Neural-network predictions for materials that may not exist (not first-principles results)

[ML-r2SCAN] orthorhombic ThAlGe(110) slab in Cmcm: surface energy γ = 1.2 J/m^2
[ML-r2SCAN+rVV10] monoclinic YCrNbO7(011) slab in P2_1/c: surface energy γ = 0.7 J/m^2
[ML-r2SCAN] tetragonal ZnMoO4(112) slab in I-4: surface energy γ = 0.4 J/m^2
[ML-r2SCAN] cubic Cs2LiFeO3(111) slab in P2_13: surface energy γ = 0.4 J/m^2
[ML-r2SCAN] orthorhombic PtZr23N12(113) slab in Pmm2: surface energy γ = 2.1 J/m^2
[ML-r2SCAN] rhombohedral Ca2LaNi9(01-12) slab in R-3m: surface energy γ = 1.5 J/m^2
[ML-r2SCAN] tetragonal Pa3Al(100) slab in I4/mmm: surface energy γ = 1.6 J/m^2
[ML-r2SCAN+rVV10] AlTe in P63/mmc, (0001) surface: surface energy γ = 0.1 J/m^2